{"compound": "SrIn2Se4", "space_group": "I422", "method": "ML-r2SCAN+rVV10", "effective mass of conduction electrons within the a–b plane [m_0]": 0.34}
{"compound": "RbCdYBr₆", "space_group": "P312", "method": "ML-r2SCAN+rVV10", "effective mass of conduction electrons within the a–b plane [m_0]": 0.57}
{"compound": "AlSF", "space_group": "P42/mnm", "method": "ML-r2SCAN+rVV10", "effective mass of conduction electrons within the a–b plane [m_0]": 0.52}
{"compound": "K₃InTe₂O₉", "space_group": "P6₃/mmc", "method": "ML-DFT (r2SCAN)", "effective mass of conduction electrons within the a–b plane [m_0]": 0.34}